La$_{3}$AlInIr$_{2}$N (Pm$\bar{3}$m, no. 221), neutral In vacancy ($\mathrm{V_{In}}$), In-rich | ML-r²SCAN+rVV10 | defect formation energy 1.6 eV
palladium tantalum oxide PdTa$_{2}$O$_{7}$ (C222$_{1}$, no. 20), neutral O vacancy ($\mathrm{V_{O}}$), O-rich | ML-r2SCAN | defect formation energy 1.7 eV
copper zinc indium sulfide CuZn$_{3}$InS$_{5}$ (P1, no. 1), neutral Zn vacancy ($\mathrm{V_{Zn}}$), Zn-rich | ML-r2SCAN | defect formation energy 2.7 eV
niobium sulfide NbS$_{2}$ (C2/m, no. 12), neutral S vacancy ($\mathrm{V_{S}}$), S-rich | ML-r2SCAN | defect formation energy 2.1 eV
SiTe$_{3}$ (P2$_{1}$/c, no. 14), neutral Si vacancy ($\mathrm{V_{Si}}$), Si-rich | ML-r2SCAN | defect formation energy 1.3 eV
sodium manganese palladium oxide NaMnPdO$_{4}$ (Imma, no. 74), neutral Pd vacancy ($\mathrm{V_{Pd}}$), Pd-rich | ML-r²SCAN+U | defect formation energy 3.8 eV
Nb-V-Mn compound NbV$_{3}$Mn$_{4}$ (Pmmm, no. 47), neutral Nb vacancy ($\mathrm{Vac_{Nb}}$), Nb-rich | ML-r2SCAN | defect formation energy 2.4 eV
Ti4SiC2 (Cmcm), neutral Ti vacancy, Ti-rich | ML-r2SCAN | defect formation energy 4.1 eV
manganese zinc iron oxide Mn$_{3}$ZnFe$_{2}$O$_{8}$ (R$\bar{3}$m, no. 166), neutral Mn vacancy ($\mathrm{V_{Mn}}$), Mn-rich | ML-r²SCAN+U | defect formation energy 3.6 eV
NbCrGaSe5 (R-3m), neutral Se vacancy, Se-rich | ML-r²SCAN+rVV10 | defect formation energy 2.1 eV
barium gallium oxide Ba$_{3}$Ga$_{4}$O$_{9}$ (Cmm2, no. 35), neutral Ga vacancy ($\mathrm{V_{Ga}}$), Ga-rich | ML-r2SCAN | defect formation energy 8.0 eV
calcium lutetium tantalum oxide Ca$_{3}$Lu$_{4}$Ta$_{6}$O$_{17}$ (Pmm2, no. 25), neutral O vacancy ($\mathrm{V_{O}}$), O-rich | ML-r²SCAN+rVV10 | defect formation energy 5.9 eV
B$_{2}$MoO$_{6}$ (Pca2$_{1}$, no. 29), neutral B vacancy ($\mathrm{V_{B}}$), B-rich | ML-r2SCAN | defect formation energy 8.7 eV
Fe-Pd-Ni compound Fe$_{2}$Pd$_{3}$Ni (Cmmm, no. 65), neutral Fe vacancy ($\mathrm{V_{Fe}}$), Fe-rich | ML-r2SCAN | defect formation energy 1.3 eV
BeSiP2 (I-42d), neutral Si vacancy, Si-rich | ML-r2SCAN | defect formation energy 3.6 eV
MgZrN2 (I41/amd), neutral Zr vacancy, Zr-rich | ML-r2SCAN | defect formation energy 10.8 eV